Machine-learning estimates, not calculations

Sc2O3, Zr_i [+2], bixbyite
functional: ML-predicted HSE06
migration enthalpy: 2.27 eV

ZnSe (space group F-43m), interstitial W diffusion, zinc-blende, charge +4
functional: surrogate HSE06
migration barrier: 1.45 eV

Y2O3 (space group Ia-3), migration of interstitial As, bixbyite, charge +1
functional: ML-estimated r2SCAN
migration barrier: 1.06 eV

SiC (space group F-43m), Bi migration by the vacancy mechanism, 3C, on Si's site, paired with a vacancy of Si, charge -2
functional: surrogate HSE06
migration barrier: 3.9 eV

Y3Al5O12 (space group Ia-3d), interstitial Sn carrying total charge +2, garnet
functional: surrogate r2SCAN
kinetic barrier to long-range diffusion: 1.13 eV

Al2O3, interstitial Si atoms carrying total charge +2, θ-phase
functional: estimated r2SCAN
diffusion barrier: 0.99 eV

SnO (space group P4/nmm), diffusing Be interstitials with charge +2, tetragonal
functional: ML-estimated r2SCAN
diffusion barrier: 0.74 eV

GaSb (space group F-43m), migration of interstitial Pt, zinc-blende, charge 0
functional: ML-predicted r2SCAN
migration barrier: 0.56 eV

BN (space group F-43m), interstitial La atom in the +3 charge state, zinc-blende
functional: surrogate r2SCAN
rate-limiting migration barrier: 3.48 eV

C54 TiSi2, Pt on Si moving with a neighbouring V_Si
functional: ML-r2SCAN
migration energy: 1.37 eV

TaN, Al_N + V_N complex, WC-type
functional: surrogate r2SCAN
migration barrier: 5.06 eV

rhombohedral LaAlO3, interstitially diffusing Sb [+5]
functional: ML-estimated r2SCAN
hopping barrier for long-range diffusion: 2.86 eV